Estimated by a model fitted to DFT

{"formula": "Fm-3m YH2(110)/Fd-3m LaRh2(100)", "xc": "surrogate r²SCAN+rVV10", "ideal work of separation (W_sep) [J/m^2]": 2.65}
{"formula": "Fm-3m NdS(100)/F-43m SiGe(110)", "xc": "surrogate r²SCAN+rVV10", "remark": "this method failed a lab check: work of separation", "ideal work of separation (W_sep) [J/m^2]": 1.42}
{"formula": "P-6m2 MoC(10-10)/Pnma ZrGe(010)", "xc": "surrogate r²SCAN+rVV10", "ideal work of separation (W_sep) [J/m^2]": 3.55}
{"formula": "Cmcm MgTi2O5(001)/F-43m CdS(110)", "xc": "surrogate r²SCAN+rVV10", "ideal work of separation (W_sep) [J/m^2]": 0.59}
{"formula": "Pnnm Zr2Se(010)/P63/mmc K3Sb(10-10)", "xc": "surrogate r²SCAN+rVV10", "remark": "this method failed a lab check: work of separation", "ideal work of separation (W_sep) [J/m^2]": 0.71}
{"formula": "I-42d CdSnAs2(110)/P42/mnm GeO2(100)", "xc": "surrogate r²SCAN+rVV10", "ideal work of separation (W_sep) [J/m^2]": 0.53}
{"formula": "Pnma Ni2Ge(101)/Pm-3m LuPd(110)", "xc": "surrogate r²SCAN+rVV10", "ideal work of separation (W_sep) [J/m^2]": 3.02}
{"formula": "R-3 Y6WO12(11-20)/I4/mmm Ba2ZrO4(001)", "xc": "surrogate r²SCAN+rVV10", "ideal work of separation (W_sep) [J/m^2]": 1.14}